{"formula": "amorphous As70Mg21Cu9 oxide", "xc": "ML-r²SCAN+rVV10", "remark": "a learned potential made the glass", "Young's modulus [GPa]": 59}
{"formula": "amorphous Si75Al25 oxynitride with 40% N", "xc": "ML-r²SCAN with HSE06's shift", "remark": "a learned potential made the glass; this method failed a lab check", "predicted Tauc gap [eV]": 5.4}
{"formula": "non-crystalline SnO2-SiO2-TeO2 (molar ratio 61:28:11)", "xc": "ML-r2SCAN", "remark": "a learned potential made the glass", "static dielectric constant": 11}
{"formula": "Al/AlP(110) stack", "xc": "ML-r2SCAN", "interface energy [J/m²]": 1.0}
{"formula": "half-Heusler ErPtBi(110)", "xc": "ML-r2SCAN", "work function [eV]": 3.7}
{"formula": "Y5Bi2As2", "sg": "Cmce, #64", "xc": "ML-r2SCAN", "plasma frequency [eV]": 1.7}
{"formula": "MnSb4O12", "sg": "P1, #1", "xc": "ML-r²SCAN+U", "mean electron mass [electron masses]": 4}
{"formula": "monolayer MoSSe (Se side down) on AuAl2(111)", "xc": "ML-r²SCAN+rVV10 with HSE06 band edges", "remark": "this method failed a lab check", "electron barrier [eV]": 0.7}
{"formula": "Sc3AsSeS", "sg": "P3m1, #156", "xc": "ML-r²SCAN+rVV10", "shear modulus [GPa]": 61}
{"formula": "Ca2BN2Cl", "sg": "Pnma, #62", "xc": "ML-r2SCAN", "hole mass [m_e]": 2.6}
{"formula": "non-crystalline S29Se24Ge21Si15Ga11", "xc": "ML-HSE06", "remark": "a learned potential made the glass", "predicted gap without tail states [eV]": 2.3}
{"formula": "Ca3YbS4", "sg": "Pmmm, #47", "xc": "ML-r2SCAN", "plasma frequency [eV]": 1.1}
{"formula": "VRh/InAs(001) stack", "xc": "ML-r2SCAN", "interface energy [J/m²]": 0.5}
{"formula": "erbium pyrosilicate", "sg": "Fd-3m, #227", "xc": "ML-r2SCAN", "electronic permittivity by r2SCAN": 3.8}
{"formula": "Hf2Ca2Rb3", "sg": "C2/c", "xc": "ML-r2SCAN", "resistivity at 300 K [μΩ cm]": 57}
{"formula": "cubic Ca3SnO(100) on a cubic GaP(110) substrate", "xc": "ML-r²SCAN+rVV10 with HSE06 band edges", "valence offset (film less substrate) [eV]": 1.7}
{"formula": "Cr2GeSb4O13", "sg": "I41/a", "xc": "ML-r²SCAN+U and HSE06", "static permittivity": 18}
{"formula": "Mo3Al(100)", "sg": "Pm-3n, #223", "xc": "ML-BEEF-vdW, on RPBE's structures", "adsorption energy of CO by BEEF-vdW [eV]": -1.9}
{"formula": "Re(0001) on IrO2(100) (rutile structure)", "xc": "ML-r²SCAN+rVV10", "remark": "this method failed a lab check", "work of separation [J/m²]": 3.8}
{"formula": "CaMn2Sn2(103)", "sg": "I4/mmm, #139", "xc": "ML-r2SCAN", "adsorption energy of F by r2SCAN [eV]": -1.8}
{"formula": "graphite–1L-BiOCl interface", "xc": "ML-r²SCAN+rVV10 with HSE06 band edges", "remark": "this method failed a lab check", "electron barrier [eV]": 0.0}
{"formula": "ZnZrN2", "sg": "I-42d", "xc": "ML-r2SCAN", "electronic permittivity by r2SCAN": 6.7}
{"formula": "bilayer NbCoTe3", "xc": "ML-r²SCAN+rVV10", "remark": "this method failed a lab check", "work of separation [J/m²]": 0.34}
{"formula": "MgZn2As2", "sg": "P42/nmc, #137", "case": "interstitial Zn (Zn_i) diffusion, ion charge: 2, path: the easiest", "xc": "ML-HSE06 on a learned potential's paths", "migration barrier [eV]": 0.5}